GeTcO3 (R-3), temperature: 300 by ML-r²SCAN+rVV10 → isotropic average of the lattice thermal conductivity tensor at 300 K without isotopic disorder (phonon Boltzmann equation, r2SCAN meta-GGA) 16 W/mK
Sr3Te2S (Immm), absolute temperature 300 K by ML-r²SCAN+rVV10 → phonon thermal conductivity of the isotopically pure crystal 5 W/mK
Sr3ZrPb3Se4S4 (P-1), absolute temperature 300 K by ML-r²SCAN+rVV10 → phonon thermal conductivity of the isotopically pure crystal 1.1 W/mK
Hg2BeTe3 (Cc) by ML-r²SCAN+rVV10 → isotropic average of the lattice thermal conductivity tensor at 300 K without isotopic disorder (phonon Boltzmann equation, r2SCAN meta-GGA) 0.7 W/mK
CaGaGeH (P3m1) by ML-r²SCAN+rVV10 → isotropic average of the lattice thermal conductivity tensor at 300 K without isotopic disorder (phonon Boltzmann equation, r2SCAN meta-GGA) 7 W/mK
K2YSbTe4 (P2/m), at 300 K by ML-r²SCAN+rVV10 → phonon thermal conductivity of the isotopically pure crystal 1.4 W/mK
KLuTe2 (R-3m), absolute temperature 300 K by ML-r²SCAN+rVV10 → phonon thermal conductivity of the isotopically pure crystal 3.2 W/mK
CdZn2S3 (Cc) by ML-r²SCAN → isotropic average of the lattice thermal conductivity tensor at 300 K without isotopic disorder (phonon Boltzmann equation, r2SCAN meta-GGA) 11 W/mK
BaMnPF (P4/nmm), absolute temperature 300 K by ML-r²SCAN → phonon thermal conductivity of the isotopically pure crystal 7 W/mK
Cs4Rb2ZrBeTe6 (P42/nmc), absolute temperature 300 K by ML-r²SCAN+rVV10 → phonon thermal conductivity of the isotopically pure crystal 0.3 W/mK
Sr14HfMo9RhO36 (P21/c), absolute temperature 300 K by ML-r²SCAN+U → phonon thermal conductivity of the isotopically pure crystal 4 W/mK
Mg2CdHgS4 (Pmn21), temperature: 300 by ML-r²SCAN → isotropic average of the lattice thermal conductivity tensor at 300 K without isotopic disorder (phonon Boltzmann equation, r2SCAN meta-GGA) 2.9 W/mK
Sr2ZnGe2O7 (P-421m), absolute temperature 300 K by ML-r²SCAN → phonon thermal conductivity of the isotopically pure crystal 1.5 W/mK
CsCrUO6 (P21/c), absolute temperature 300 K by ML-r²SCAN+U → phonon thermal conductivity of the isotopically pure crystal 0.9 W/mK
lithium perrhenate (LiReO4) (I41/a), absolute temperature 300 K by ML-r²SCAN → phonon thermal conductivity of the isotopically pure crystal 1.3 W/mK
CdSiN2 (I-42d), temperature: 300 by ML-r²SCAN → isotropic average of the lattice thermal conductivity tensor at 300 K without isotopic disorder (phonon Boltzmann equation, r2SCAN meta-GGA) 29 W/mK
Ca6V3Bi2B3Sb4O27 (P-3m1), absolute temperature 300 K by ML-r²SCAN+U → phonon thermal conductivity of the isotopically pure crystal 1.6 W/mK
Cu3NbO4 (Pmc21), absolute temperature 300 K by ML-r²SCAN → phonon thermal conductivity of the isotopically pure crystal 1.6 W/mK
Y12IBr3O16 (R3m), at 300 K by ML-r²SCAN → phonon thermal conductivity of the isotopically pure crystal 4 W/mK
ZnCoO2 (Fmmm), temperature: 300 by ML-r²SCAN → isotropic average of the lattice thermal conductivity tensor at 300 K without isotopic disorder (phonon Boltzmann equation, r2SCAN meta-GGA) 15 W/mK
CsKMg2CuAuS4 (Pcca), at 300 K by ML-r²SCAN+rVV10 → phonon thermal conductivity of the isotopically pure crystal 0.9 W/mK
Mg3(BO3)2 (I-4), at 300 K by ML-r²SCAN+U → phonon thermal conductivity of the isotopically pure crystal 9 W/mK
Ga8O5(BO4)(BO3)3 (Cm) by ML-r²SCAN → isotropic average of the lattice thermal conductivity tensor at 300 K without isotopic disorder (phonon Boltzmann equation, r2SCAN meta-GGA) 6 W/mK
silver sodium nitrite (NaAg(NO2)2) (Fdd2), absolute temperature 300 K by ML-r²SCAN → phonon thermal conductivity of the isotopically pure crystal 1.0 W/mK